Estimates for ideal, clean interfaces

Crystal  Method  Remark  Result
C15 HfMo2(100) on top of orthorhombic CaTiO3(001)  ML-predicted r2SCAN+rVV10  this method failed a lab check: work of separation  work per unit area to separate the interface into two free surfaces 2.4 J m⁻²
cubic ZrIr3(100) on top of cubic Cu3Au(100)  ML-predicted r2SCAN+rVV10  -  work per unit area to separate the interface into two free surfaces 4.1 J m⁻²
Sc(0001) in contact with HfSi2(111) (C49 type)  ML-predicted r2SCAN+rVV10  this method has passed no lab check, and failed one on pairs that react  reversible work per unit area to separate the interface into two free surfaces 3.6 J m⁻²
cubic ScAs(100) on top of zircon-type TaBO4(110)  ML-predicted r2SCAN+rVV10  this method failed a lab check: work of separation  work per unit area to separate the interface into two free surfaces 0.7 J m⁻²
Cc Ga2Se3(010) on R-3m NaLuS2(10-14)  ML-predicted r2SCAN+rVV10  -  work per unit area to separate the interface into two free surfaces 0.6 J m⁻²
orthorhombic ZrSi(001) on top of cubic InAs(110)  ML-predicted r2SCAN+rVV10  this method failed a lab check: work of separation  work per unit area to separate the interface into two free surfaces 1.4 J m⁻²
Sn(100) in contact with ThO2(111) (fluorite type)  ML-predicted r2SCAN+rVV10  this method failed a lab check: a work of adhesion's change between two substrates  reversible work per unit area to separate the interface into two free surfaces 0.5 J m⁻²
R-3m PtCoO2(0001) on P21/c Pd7Se2(100)  ML-predicted r2SCAN+rVV10  -  work per unit area to separate the interface into two free surfaces 4 J m⁻²
monoclinic LaNbO4(22-1) on top of trigonal La2O3(0001)  ML-predicted r2SCAN+rVV10  -  work per unit area to separate the interface into two free surfaces 1.6 J m⁻²
Os(0001) in contact with S-terminated Ti2SC(0001) (211 MAX type)  ML-predicted r2SCAN+rVV10  this method has passed no lab check, and failed one on pairs that react  reversible work per unit area to separate the interface into two free surfaces 2.5 J m⁻²
hexagonal WC(10-10) on top of hexagonal Na3P(10-10)  ML-predicted r2SCAN+rVV10  this method failed a lab check: work of separation  work per unit area to separate the interface into two free surfaces 0.9 J m⁻²
orthorhombic Pd3B(001) on top of CsCl-type TlCl(110)  ML-predicted r2SCAN+rVV10  this method failed a lab check: work of separation  work per unit area to separate the interface into two free surfaces 1 J m⁻²
Sn(100) on Zr-ended CaZrO3(010) (orthorhombic perovskite structure)  ML-predicted r2SCAN+rVV10  this method failed a lab check: a work of adhesion's change between two substrates  reversible work per unit area to separate the interface into two free surfaces 0.7 J m⁻²
rutile RuO2(110) on top of cubic HfO2(111)  ML-predicted r2SCAN+rVV10  this method failed a lab check: work of separation  work per unit area to separate the interface into two free surfaces 1.5 J m⁻²
hexagonal Ta2GaC(0001) on top of tetragonal CuBSe2(101)  ML-predicted r2SCAN+rVV10  this method failed a lab check: work of separation  work per unit area to separate the interface into two free surfaces 2.8 J m⁻²
orthorhombic Ru2Si(001) on top of orthorhombic NbB(111)  ML-predicted r2SCAN+rVV10  -  work per unit area to separate the interface into two free surfaces 4.6 J m⁻²
TiO2(112) [I41/amd] on top of cubic RuS2(100)  ML-predicted r2SCAN+rVV10  -  work per unit area to separate the interface into two free surfaces 1 J m⁻²
tetragonal PaAs2(001) on top of orthorhombic ScGe(111)  ML-predicted r2SCAN+rVV10  -  work per unit area to separate the interface into two free surfaces 1.2 J m⁻²
orthorhombic antiperovskite Sr3SiO(010) on top of tetragonal AgYTe2(001)  ML-predicted r2SCAN+rVV10  -  work per unit area to separate the interface into two free surfaces 1.3 J m⁻²
α2-Ti3Al(10-10) on top of orthorhombic Li2PdO2(001)  ML-predicted r2SCAN+rVV10  this method failed a lab check: work of separation  work per unit area to separate the interface into two free surfaces 3.6 J m⁻²
orthorhombic PdS2(001) on top of orthorhombic Sb2S3(100)  ML-predicted r2SCAN+rVV10  -  work per unit area to separate the interface into two free surfaces 0.3 J m⁻²
Pd(111) on B-ended VB2(0001) (aluminium diboride structure)  ML-predicted r2SCAN+rVV10  this method has passed no lab check, and failed one on pairs that react  reversible work per unit area to separate the interface into two free surfaces 4.1 J m⁻²
Au(001) on ZnO(10−10) (wurtzite structure)  ML-predicted r2SCAN+rVV10  this method failed a lab check: a work of adhesion's change between two substrates  reversible work per unit area to separate the interface into two free surfaces 1.3 J m⁻²
monoclinic V2O5(001) on top of trigonal MgCl2(0001)  ML-predicted r2SCAN+rVV10  -  work per unit area to separate the interface into two free surfaces 0.2 J m⁻²